ML estimates for possibly hypothetical materials:

compound & system & method & remark & transition level above valence band (+1/0) [eV] \\
\hline
ullmannite-type BiIrSe & Br replacing Se & ML-DD-RSH-CAM & further charges may be stable & 1.07 \\